# Surrogate-model predictions for possibly hypothetical materials

## zirconium disulfide monolayer contacted by magnesium (0001)
ML-r²SCAN+rVV10 with HSE06 band edges results
remark: this method failed a lab check
electron barrier: 0.34 eV

## monoclinic LiSrAsS3 (#14), (102) slab, from the bulk band edges
ML-r²SCAN+rVV10 results
ionization energy: 5.23 eV

## tetragonal Cu3PdSe4 (#121), (102) slab
ML-DFT (r2SCAN) results
work function: 5.48 eV

## tantalum disulfide (0001)/lutetium pyrosilicate (110) interface
ML-r²SCAN+rVV10 results
remark: this method failed a lab check
work of separation: 0.38 J/m²

## R-3m LiCoO2(10-14) on Cc Ga2Se3(010), fit 2
ML-r²SCAN+rVV10 with HSE06 band edges results
valence offset (film less substrate): -1.32 eV

## gallium arsenide (001) covered by Nb2Se3
ML-r²SCAN with HSE06 band edges results
remark: this method failed a lab check
electron barrier: 0.84 eV

## amorphous B0.87Hf0.13O1.428N0.091
ML-r²SCAN+rVV10 results
remark: a learned potential made the glass
formation energy: -2.60 eV/atom

## WSi2N4 monolayer contacted by Td-WTe2
ML-r²SCAN+rVV10 results
unrelaxed work of separation: 0.27 J/m²

## RuAl(110) on LiTaO3(10−10) (lithium niobate structure)
ML-r²SCAN+rVV10 with HSE06 band edges results
electron barrier: 1.41 eV

## orthorhombic SiGe4P4S13 (#36), (021) slab, from the bulk band edges
ML-r²SCAN+rVV10 results
ionization energy: 5.93 eV

## iron (110) in contact with silicon nitride (0001) (α-silicon nitride type)
ML-r²SCAN+rVV10 with HSE06 band edges results
electron barrier: 3.73 eV

## Cs4GeSiS6 (Cm), Sr on Cs's site
ML-hybrid DFT (HSE06) results
remark: further charges may be stable
transition level above valence band (+1/0): 2.81 eV

## amorphous Sn55In11S34
ML-r²SCAN+rVV10 results
remark: a learned potential made the glass
formation energy: -0.17 eV/atom

## amorphous SiO2/HfO2 with a mixed-oxide dipole layer (50% Nb, 50% Sn)
ML-DFT (r2SCAN) results
remark: a learned potential made the glass; this method failed a lab check; the HfO2 is largely crystalline
threshold shift: -0.159 V

## I4/mmm Cs2HgO2(001) on R-3m Ge4As2Te7(0001)
ML-r²SCAN+rVV10 with HSE06 band edges results
valence offset (film less substrate): -0.40 eV

## Cd3FeTeSe3 (P6322)
ML-DFT (r2SCAN) results
mean linear thermal expansion at 300 K: 7.3 ppm/K

## silicon (001) covered by Ru2B3
ML-DFT (r2SCAN) results
interface energy: 1.02 J/m²

## amorphous SiO2/HfO2 with a mixed-oxide dipole layer (50% Ca, 50% Sm)
ML-DFT (r2SCAN) results
remark: a learned potential made the glass; this method failed a lab check; the HfO2 is largely crystalline
threshold shift: -0.722 V

## amorphous (Al2O3)0.613(MgO)0.29(SiO2)0.097
an ML model of a learned potential results
density: 2.85 g/cm³

## rhombohedral AlFe2CuO5 (#166)
ML-r²SCAN+U+rVV10 results
bulk modulus: 192 GPa

## amorphous (HfO2)0.6(MgO)0.36(ZrO2)0.04
ML-DFT (r2SCAN) results
remark: a learned potential made the glass
static dielectric constant: 17.0

## magnesium titanate (0001)/c-BN (110) interface
ML-r²SCAN+rVV10 results
remark: this method failed a lab check
work of separation: 0.61 J/m²

## Sr2MnCu3Ge3Pt5 (I4/mcm)
ML-DFT (r2SCAN) results
formation energy: -0.60 eV per atom

## monolayer WSi2N4 on Cu(100)
ML-r²SCAN+rVV10 results
unrelaxed work of separation: 0.48 J/m²

## orthorhombic InAu (#74), (121) slab
ML-RPBE results
work function: 4.03 eV

## trigonal Rb3NaBe2H8 (#164), (0001) slab, from the bulk band edges
ML-hybrid DFT (HSE06) results
ionization energy: 5.02 eV

## tetragonal NbRhPd2 (#123), (001) slab
ML-DFT (PBEsol) results
work function: 4.40 eV

## rhombohedral ErBiS3 (#148)
ML-hybrid DFT (HSE06) results
electronic permittivity: 7.71

## rhombohedral BaHf3N4 (#166), (10-11) slab
ML-DFT (r2SCAN) results
surface energy: 1.28 J/m²

## orthorhombic K2NaInAs2 (#72)
ML-r²SCAN+rVV10 results
remark: without LO-TO splitting
highest zone-center phonon: 215 cm⁻¹

## triclinic Ge3H9P3O3 (#2)
ML-r²SCAN+rVV10 results
bulk modulus: 11.4 GPa

## monoclinic Fe2(SO4)3
ML-r²SCAN+U and HSE06 results
electronic permittivity: 3.05